Output of a DFT surrogate for materials that may not exist:

* CsCu3Hf9N16Th3 (I4/mmm): ML-DFT (r2SCAN) resistivity at 300 K 28 μΩ cm
* AgS4SbSc (Imma): ML-DFT (r2SCAN) resistivity at 300 K 92 μΩ cm
* Hf3La7Ni6Rh5Zn3 (P6_3/mmc): ML-DFT (r2SCAN) resistivity at 300 K 122 μΩ cm
* C2Pd3Sc2 (Fm-3m): ML-DFT (r2SCAN) resistivity at 300 K 46 μΩ cm